Learned estimates of DFT results for materials that may not exist (not first-principles results):

We ran ML-r2SCAN on monoclinic Hf2Pt2Ga intermetallic [#15] and found that its plasma frequency is 2.93 eV.
When the Nd–Sn antisite pair in cubic Nd12SnO20 [I23] (charge: 0) is calculated with ML-r2SCAN, the total energy change on exchanging the positions of two nearby atoms is 1.80 eV.
When the Li_Sn + Sn_Li antisite pair in orthorhombic LiLaSn2 intermetallic [#63] (charge: 0) is calculated with ML-r2SCAN, the total energy change on exchanging the positions of two nearby atoms is 0.95 eV.
We ran ML-r2SCAN on a tetragonal barium aluminum vanadium germanide Ba5Al3V2Ge10(0 0 1) slab [#129] and found that its workfunction is 1.88 eV.
We ran ML-r2SCAN on the W_Ge + Ge_W antisite pair in trigonal Al15Ge16WO48 [#149] (charge: 0) and found that its total energy change on exchanging the positions of two nearby atoms is 0.62 eV.
We ran ML-r2SCAN on tetragonal titanium aluminum germanide TiAl2Ge2 [#141] and found that its predicted band-gap energy is 0.00 eV.
We ran ML-r2SCAN+rVV10 with HSE06 band edges on Fm-3m NbN(100) on Pnma CaTiO3(010) (remark: this method failed a lab check) and found that its Schottky barrier to the conduction band is 0.18 eV.
We ran ML-r2SCAN on amorphous P88Si8In4 oxide (remark: a learned potential made the glass) and found that its ε(0) is 5.22.
When β-Al0.75Ga1.25O3/β-Al0.25In0.25Ga1.5O3 on β-Al0.5Ga1.5O3(010) is calculated with an ML model of a dielectric-dependent hybrid + spin-orbit coupling (remark: this method failed a lab check), the band offset VBM(β-Al0.75Ga1.25O3) − VBM(β-Al0.25In0.25Ga1.5O3) is -0.02 eV.
When Mg at the Al position in tetragonal silver indium aluminum selenide Ag2InAlSe4 [#82] is calculated with ML-r2SCAN+rVV10 with HSE06 band edges (remark: further charges may be stable), the (0/-1) thermodynamic transition level above the valence band edge is 0.09 eV.
We ran ML-r2SCAN+rVV10 on Be (0001) on a rutile-structured SnO2 (101) substrate (remark: this method failed a lab check) and found that its separation work is 2.90 J m⁻².
When Ca (111) on a fluorite-structured SrF2 (111) substrate is calculated with ML-r2SCAN+rVV10 (remark: this method failed a lab check), the separation work is 0.49 J m⁻².
When Zr at the Nb position in monoclinic strontium aluminum niobium oxide Sr4AlNbO8 [#14] (under the most favorable growth conditions for the defect) is calculated with ML-r2SCAN with HSE06 band edges (remark: further charges may be stable), the defect formation energy with EF halfway between the VBM and CBM is -0.85 eV.
We ran ML-r2SCAN on Ir on ZnTe(110) and found that its interfacial energy γ is 1.53 J m⁻².
When the cubic TiN (100)/cubic MgS (100) interface is calculated with ML-r2SCAN+rVV10 with HSE06 band edges (remark: this method failed a lab check), the Schottky barrier to the conduction band is 0.90 eV.
When triclinic Cs2Na9LiGa2P6 [#2] is calculated with ML-r2SCAN, the bulk modulus B0 is 26.1 GPa.
When Mg0.9375Hg0.0625S/In0.875Ga0.125As0.125P0.875 on ZnSe(110) is calculated with ML-HSE06 + spin-orbit coupling (remark: this method failed a lab check), the band offset CBM(In0.875Ga0.125As0.125P0.875) − CBM(Hg0.0625Mg0.9375S) is -0.42 eV.
We ran ML-HSE06 on triclinic iron zirconium fluoride FeZrF7 [#2] and found that its high-frequency dielectric constant is 2.43.
We ran ML-r2SCAN with hybrid band edges on an amorphous Y0.5Ti0.5O1.5N0.17/4H-SiC stack (remark: a learned potential made the glass; this method failed a lab check) and found that its band offset CBM(Y0.5Ti0.5O1.5N0.17) − CBM(4H-SiC) is -0.38 eV.
When orthorhombic Ca9Tl4I20Br2 [#38] is calculated with ML-r2SCAN+rVV10, the CBM effective mass is 0.86 m0.
We ran ML-r2SCAN+rVV10 with HSE06 band edges on antiferroelectric PbZrO3 (100) deposited on orthorhombic SrGd2O4 (100) (remark: 4f levels left out) and found that its band offset VBM(PbZrO3) − VBM(SrGd2O4) is 0.70 eV.
We ran ML-r2SCAN+U on monoclinic Mn3V(PRh4)4 [#6] and found that its bulk modulus B0 is 220 GPa.
When a-Sb-Hf-S-Si (30 at.% Hf, 26 at.% S and 12 at.% Si, balance Sb) is calculated with ML-r2SCAN+rVV10 (remark: a learned potential made the glass), the formation energy is -0.66 eV per atom.
When the cubic LaNi2 (110)/B2 TlCl (110) interface is calculated with ML-r2SCAN+rVV10 with HSE06 band edges (remark: this method failed a lab check), the Schottky barrier to the conduction band is -0.06 eV.
When OsO2 on ZnSe(110) is calculated with ML-r2SCAN, the interfacial energy γ is -0.22 J m⁻².
When the TiAl3-type NbGa3 (001)/B1 MgO (100) interface is calculated with ML-r2SCAN+rVV10 with HSE06 band edges (remark: this method failed a lab check), the Schottky barrier to the conduction band is 3.10 eV.
We ran ML-r2SCAN+rVV10 on In (101) on a rhenium diboride-structured ReB2 (10−10) substrate (remark: this method failed a lab check) and found that its separation work is 2.55 J m⁻².
When orthorhombic SrNiIn2 intermetallic [#63] is calculated with ML-r2SCAN, the electrical resistivity at 300 K is 20.2 micro-ohm cm.
When orthorhombic potassium vanadium sulfide K2VS3 [#64] is calculated with ML-r2SCAN+U, the rigidity modulus is 11.3 GPa.
We ran ML-HSE06 + spin-orbit coupling on AlAs0.875P0.125/AlAs0.875Sb0.125 on Si0.75Ge0.25(110) (remark: this method failed a lab check) and found that its band offset VBM(AlAs0.875P0.125) − VBM(AlAs0.875Sb0.125) is -0.39 eV.
When NaSbO3/PbTi0.25Zr0.75O3 on LaScO3(001) is calculated with an ML model of a dielectric-dependent hybrid + spin-orbit coupling (remark: this method failed a lab check), the band offset VBM(NaSbO3) − VBM(PbZr0.75Ti0.25O3) is -1.37 eV.
When a monoclinic palladium copper silicide Pd8CuSi2(1 0 0) slab [#12] is calculated with ML-r2SCAN, the surface energy σ is 1.55 J m⁻².